Task: estimate the ML-HSE06 result for ordered Nb0.5Ta0.5F3 [Fm-3m].
Answer: electronic permittivity 2.64

Q: What does ML-HSE06 give for LiSr3RuO6 [R-3c]?
A: The electronic permittivity is 4.26.